Machine-learning estimates, not calculations

crystal, functional, remark, result
tetragonal KAlF4(001)/trirutile-type Bi2MgO6(100), surrogate r²SCAN+rVV10, -, separation work 0.26 J/m^2
orthorhombic HfSi(210)/NaCl-type NaI(100), surrogate r²SCAN+rVV10, this method failed a lab check: work of separation, separation work 0.45 J/m^2
cubic LuRh2(110)/orthorhombic GdAlO3(001), surrogate r²SCAN+rVV10, this method failed a lab check: work of separation, separation work 2.21 J/m^2
monoclinic Cu6Sn5(110)/D0a Cu3Al(001), surrogate r²SCAN+rVV10, -, separation work 2.56 J/m^2
R-3m AgInO2(01-12) on P63/m AcCl3(10-10), surrogate r²SCAN+rVV10, -, separation work 0.53 J/m^2
P63/mmc Ru(0001) on R-3m KLaO2(0001), surrogate r²SCAN+rVV10, this method failed a lab check: work of separation, separation work 0.57 J/m^2
film of Na(110) on MoN-terminated MoN(11−20) (δ-MoN structure), surrogate r²SCAN+rVV10, "this method has passed no lab check, and failed one on pairs that react", ideal work of separation (W_sep) 1.23 J/m^2
hexagonal TiSe(10-10)/tetragonal NiF2(100), surrogate r²SCAN+rVV10, this method failed a lab check: work of separation, separation work 0.44 J/m^2
tetragonal TiAlN2(001) [rock salt (100)]/tetragonal Ti5Si4(001), surrogate r²SCAN+rVV10, -, separation work 3 J/m^2
L12 TmIn3(111)/rosiaite-type PbSb2O6(11-20), surrogate r²SCAN+rVV10, this method failed a lab check: work of separation, separation work 2.31 J/m^2
tetragonal YSi2(103)/TiO2(100) [P42/mnm], surrogate r²SCAN+rVV10, this method failed a lab check: work of separation, separation work 0.89 J/m^2
Pm-3m TbZn(100) on R-3m KPrO2(10-14), surrogate r²SCAN+rVV10, this method failed a lab check: work of separation, separation work 1.09 J/m^2
orthorhombic CrSBr(001)/tetragonal Bi2O2Se(103), surrogate r²SCAN+rVV10, -, separation work 0.24 J/m^2
orthorhombic Ir2Si(010)/cubic GeTe(110), surrogate r²SCAN+rVV10, this method failed a lab check: work of separation, separation work 2.05 J/m^2
pyrite CuS2(100)/cubic ZrN(100), surrogate r²SCAN+rVV10, -, separation work 2.08 J/m^2
film of Ca(001) on HfSi2(111) (C49 structure), surrogate r²SCAN+rVV10, "this method has passed no lab check, and failed one on pairs that react", ideal work of separation (W_sep) 2.3 J/m^2
A15 Nb3Te(100)/cubic RuAl(100), surrogate r²SCAN+rVV10, -, separation work 5.25 J/m^2
film of Zr(0001) on PbWO4(001) (scheelite structure), surrogate r²SCAN+rVV10, this method failed a lab check: a work of adhesion's change between two substrates, ideal work of separation (W_sep) 2.49 J/m^2
rhombohedral SmSI(0001)/cubic GaAs(111)B, surrogate r²SCAN+rVV10, -, separation work 0.2 J/m^2
face-centered cubic Au(111)/tetragonal Bi2OS2(001), surrogate r²SCAN+rVV10, this method failed a lab check: work of separation, separation work 0.69 J/m^2
P42/mnm IrO2(100) on Pm-3n Nb3Sn(100), surrogate r²SCAN+rVV10, -, separation work 5.09 J/m^2
P63/mmc Co(10-10) on Cmcm Ta3N5(001), surrogate r²SCAN+rVV10, this method failed a lab check: work of separation, separation work 2.44 J/m^2
trigonal CuScS2(11-20)/defect chalcopyrite ZnIn2Te4(001), surrogate r²SCAN+rVV10, -, separation work 1.04 J/m^2
hexagonal Sm(0001)/orthorhombic Ti6Ge5(011), surrogate r²SCAN+rVV10, -, separation work 2.63 J/m^2
I4/mmm In(001) on P63/mmc Pt2Si3(10-10), surrogate r²SCAN+rVV10, -, separation work 1.41 J/m^2
tetragonal TiAl3(101)/tetragonal Ba4Sb2O(001), surrogate r²SCAN+rVV10, this method failed a lab check: work of separation, separation work 1.21 J/m^2
I4/m Ga2Te5(101) on P-4m2 InGaSb2(100) [zincblende (110)], surrogate r²SCAN+rVV10, -, separation work 0.52 J/m^2
hexagonal TaB2(10-11)/cubic ScSb(100), surrogate r²SCAN+rVV10, -, separation work 1.57 J/m^2
film of Ce(001) on SrF2(110) (fluorite structure), surrogate r²SCAN+rVV10, this method failed a lab check: a work of adhesion's change between two substrates, ideal work of separation (W_sep) 0.67 J/m^2
Fm-3m CoSi2(110) on Cmcm ScGe(001), surrogate r²SCAN+rVV10, -, separation work 2.43 J/m^2
orthorhombic CrB(010)/A15 Cr3Si(100), surrogate r²SCAN+rVV10, -, separation work 5.25 J/m^2
Ru(0001) on CoSi(110) (FeSi structure), surrogate r²SCAN+rVV10, "this method has passed no lab check, and failed one on pairs that react", ideal work of separation (W_sep) 4.09 J/m^2